Estimated by a model fitted to DFT

| Compound | Method | Remark | Work of separation [J m-2] |
|---|---|---|---|
| P63/mmc Mg(10-11) on Pnma Li3PO4(100) | ML-r²SCAN+rVV10 | this method failed a lab check: work of separation | 0.43 |
| R-3m boron suboxide (0001) grown on P4$_2$/mnm titanium dioxide (101) | ML-r²SCAN+rVV10 | - | 3.23 |